Q: What does ML-r²SCAN give for U₂Nb₂O₁₁ (P2₁/c, no. 14)?
A: The energy separation ΔE to the next valence band is 0.000 eV.

Q: What does ML-r²SCAN give for Sr₃Al₂Si₃O₁₂ (Ia3̄d, no. 230)?
A: The energy separation ΔE to the next valence band is 0.002 eV.

Q: What does ML-r²SCAN give for NaLiSb₂Se₄ (C2, no. 5)?
A: The energy separation ΔE to the next valence band is 0.746 eV.

Q: What does ML-r²SCAN give for K₅Li₅Ga₄As₂Se₄O₄ (P2, no. 3)?
A: The energy separation ΔE to the next valence band is 0.024 eV.

Task: estimate the ML-r²SCAN result for Cs2Pd(SeO3)2 (C2/m).
Answer: energy separation ΔE to the next valence band 0.210 eV

Task: estimate the ML-r²SCAN result for CeRhO4Cl (C2/m).
Answer: energy separation ΔE to the next valence band 0.099 eV

Q: What does ML-r²SCAN+rVV10 give for Rb3ErBr6 (P21/c)?
A: The energy separation ΔE to the next valence band is 0.000 eV.

Q: What does ML-r²SCAN+rVV10 give for PbUGe₂S₆ (P4̄2₁m, no. 113)?
A: The energy separation ΔE to the next valence band is 0.005 eV.

Q: What does ML-r²SCAN give for LuCd₃GaS₆ (R3m, no. 160)?
A: The energy separation ΔE to the next valence band is 0.001 eV.

Task: estimate the ML-r²SCAN+rVV10 result for CsKSiTeS₂ (C2/m, no. 12).
Answer: energy separation ΔE to the next valence band 0.146 eV

Task: estimate the ML-r²SCAN+rVV10 result for KNa₂ZrPoCl₇ (C2/m, no. 12).
Answer: energy separation ΔE to the next valence band 0.372 eV

Task: estimate the ML-r²SCAN+rVV10 result for C₁₄H₁₆N₂O₂S₄ (P2₁/c, no. 14).
Answer: energy separation ΔE to the next valence band 0.000 eV

Task: estimate the ML-r²SCAN+rVV10 result for VH₅AuC₅ClO (C2/m, no. 12).
Answer: energy separation ΔE to the next valence band 0.179 eV

Q: What does ML-r²SCAN give for K₃PdF₇ (Cm, no. 8)?
A: The energy separation ΔE to the next valence band is 0.008 eV.

Task: estimate the ML-r²SCAN result for KTl2H6F9 (P21).
Answer: energy separation ΔE to the next valence band 0.110 eV

Q: What does ML-r²SCAN give for AlGeSe (P21)?
A: The energy separation ΔE to the next valence band is 0.159 eV.